Estimates, from a fitted model

Each compound, then its ML-estimated bulk modulus [GPa]
BaCd intermetallic is 21.9
La0.85Ce0.15N0.94 is 114
WLuO4 (tungsten lutetium oxide) is 176
Na2ReS4 (sodium rhenium sulfide) is 19.5
Cs0.95Rb0.05O1.87 (cesium rubidium oxide) is 18.4
TiSnTe3 (titanium tin telluride) is 29.0
AgFe4InO8 (silver iron indium oxide) is 168
LaRu4Si12 (lanthanum ruthenium silicide) is 168
BaMnH9 (barium manganese hydride) is 27.2
Cr2Al2C (chromium aluminum carbide) is 139
K2SeH6SO10 is 23.3
CuAlB14 (copper aluminum boride) is 191
Ca2P (calcium phosphide) is 49.1
K4As2Te5 is 13.2
tristrontium diarsenide (Sr3As2) is 39.4
dysprosium monoselenide (DySe) is 84
AgAuS2 (silver gold sulfide) is 42.4
Mg0.13Fe0.87O (magnesium iron oxide) is 159
VFeO3 (vanadium iron oxide) is 173
Ca2CdTe0.9Se0.1O6 is 133
B2 H8 Ni1 is 19.3
I41/amd Lu0.42Sm0.58VO4 is 130
Pbca CsVNO6 is 23.3